# Approximate values from a learned model for possibly hypothetical materials (not simulated directly)

Q: What does ML-r²SCAN+U give for triclinic Co₃Ni₅Sr₄Ba₄O₂₄ (P1, triclinic)?
A: The crystallographic density D_x is 5.84 g/cc.

Q: What does ML-r²SCAN+SOC give for monoclinic AlCs₃As₂ (C2/c, monoclinic)?
A: The valence-band spin-splitting constant is 0.0000 eV Å.